Surrogate-model predictions

1. orthorhombic AuSn₄(001) grown on hexagonal TaS₂(0001): surrogate r2SCAN+rVV10 work of separation 0.86 J/m²
2. orthorhombic Ag₂GeS₃(110) grown on cubic InSb(100): surrogate r2SCAN+rVV10 work of separation 0.96 J/m²